Machine-learning estimates, not calculations

When Ag(111) on brookite-structured TiO2(110) is calculated with ML-predicted r2SCAN+rVV10 (remark: this method failed a lab check: a work of adhesion's change between two substrates), the interfacial work of separation is 0.71 J m-2.
We ran ML-predicted r2SCAN+rVV10 on CuS2(100) [Pa-3] covered by WB(001) [I4_1/amd] and found that its interfacial work of separation is 1.74 J m-2.
When CaHCl(001) [P4/nmm] covered by Nb3Sn(100) [Pm-3n] is calculated with ML-predicted r2SCAN+rVV10 (remark: this method failed a lab check: work of separation), the interfacial work of separation is 0.47 J m-2.
We ran ML-predicted r2SCAN+rVV10 on As2Se3(010) [P2_1/c] covered by TaRuSb(110) [F-43m] and found that its interfacial work of separation is 1.35 J m-2.
We ran ML-predicted r2SCAN+rVV10 on ZrSe3(101) [P2_1/m] covered by Pt3Si(10-1) [C2/m] (remark: this method failed a lab check: work of separation) and found that its interfacial work of separation is 1.09 J m-2.
When Ba2BiSbO6(01-12) [R-3] covered by Cu2ZnSiTe4(001) [I-42m] is calculated with ML-predicted r2SCAN+rVV10, the interfacial work of separation is 0.85 J m-2.
We ran ML-predicted r2SCAN+rVV10 on BaAgP(0001) [P6_3/mmc] covered by InTe(111) [Fm-3m] (remark: this method failed a lab check: work of separation) and found that its interfacial work of separation is 0.92 J m-2.
When MgIn2S4(100) [Fd-3m] covered by HfSiS(001) [P4/nmm] is calculated with ML-predicted r2SCAN+rVV10 (remark: this method failed a lab check: work of separation), the interfacial work of separation is 0.3 J m-2.
We ran ML-predicted r2SCAN+rVV10 on C2/m Hf2Te(001) on Im-3m Mo(111) and found that its interfacial work of separation is 2.28 J m-2.
When Pmmn Cu3Sn(001) on Pm-3m CsCl(110) is calculated with ML-predicted r2SCAN+rVV10 (remark: this method failed a lab check: work of separation), the interfacial work of separation is 0.32 J m-2.
We ran ML-predicted r2SCAN+rVV10 on P6/mmm YB2(11-20) on C2221 BaNb2O6(021) (remark: this method failed a lab check: work of separation) and found that its interfacial work of separation is 1.72 J m-2.
We ran ML-predicted r2SCAN+rVV10 on Fm-3m HfO2(110) on Pnma SrGd2O4(001) and found that its interfacial work of separation is 1.79 J m-2.